Approximate values: calculated results with some random noise added.

Evaluating the metastable E_CBM - E(0/-) for Nb on Hf's site next to Sn on Hf's site in monoclinic HfO2 (P21/c) with approximate DFT-HSE06 gives 1.03 eV.
The short answer is that the approximate r2SCAN with hybrid band edges CBO (Y₀.₆Ga₀.₄O₁.₅ relative to Ge) for the Ge/amorphous Y₀.₆Ga₀.₄O₁.₅ interface (remark: a learned potential made the glass; this method failed its lab check) is 1.95 eV.
Based on approximate DFT-r2SCAN, the segregation energy at the most favorable site for the Ni(P) alloy at 450 K is estimated at about -1.13 eV.
With the approximate r2SCAN with HSE06 band edges functional, the Φ_Bn for MgAu on InGaAs2(001) (remark: this method failed its lab check) works out to -0.28 eV.
This section concerns P_Si at the a-Ti₀.₆₂(Si,Ge)0.38/Si₀.₅Ge₀.₅ contact (sample 1, plane 4, site 1, neighbours: 2 Ge, 2 Si), whose ΔSBH for electrons in approximate r2SCAN (VASP, unrelaxed) is about -0.89 eV.
For Al on Hf's site next to Ga on Hf's site in HfZrO4 (Pc, an ordered alloy) (remark: the host may rearrange around Al_Hf–Ga_Hf(0)), approximate DFT-HSE06 gives the binding energy E_b for neutral defects (positive if bound) as about 1.69 eV.
If approximate DFT-r2SCAN is used for Si diffusing interstitially in fluorite-type calcium difluoride (Fm-3m, neutral charge state), the resulting migration barrier in all three dimensions is about 0.30 eV.
The interface segregation energy with respect to a bulk-like site in InP for substitutional Mn on the Ga or In site at the In₀.₅Ga₀.₅As/InP(001) heterointerface (1.43 x 10^14 cm^-2), according to approximate DFT-HSE06, is about -0.13 eV.
Here the CBO (Mo₀.₅W₀.₅Se₂ relative to SnS₂) for a bilayer with Mo₀.₅W₀.₅Se₂ on top of SnS₂ is given by approximate r2SCAN+rVV10 with HSE06 band edges as about 1.5 eV.
If you need the binding energy E_b for (C_{O}–Si_{Hf})[+] formed from C_{O}[+] + Si_{Hf}[0] (positive if bound) for C_{O}-Si_{Hf} in hafnium zirconate (Pc, chemically ordered alloy), approximate PBE0 gives about 2.60 eV.
Note on F_{O}-Va_{Mg} in rock-salt magnesium monoxide: binding energy E_b for (F_{O}–Va_{Mg})[0] formed from F_{O}[+] + Va_{Mg}[-] (positive if bound) with approximate DFT-r2SCAN is 1.16 eV.
The approximate DFT-HSE06 number for the binding energy E_b for Fermi level at the conduction band minimum (positive if bound) of N_{O}-Zn_{Cu} in cuprite red copper oxide is 0.20 eV.
Within the approximate DFT-r2SCAN approximation, the migration energy in the (0 0 1) plane for In diffusing interstitially in wurtzite aluminium nitride (P6₃mc, 1+ charge state) (remark: r2SCAN's barrier changed by +0.47 eV from the smaller supercell to the larger, so it may not be converged in the cell's size) takes the value about 0.67 eV.
